{"formula": "Y2Ir2Zn", "sg": "C2/c, no. 15", "xc": "ML-DFT-r2SCAN", "cohesive energy [eV/atom]": 5.62}
{"formula": "La10Tl3Rh3O9", "sg": "P21/m", "xc": "ML-DFT-r2SCAN", "Debye temperature of the mean phonon frequency [K]": 345}